{"formula": "tetragonal As4Cu3W", "sg": "No. 119", "xc": "ML-r²SCAN+rVV10", "predicted electronic band gap [eV]": 0.00}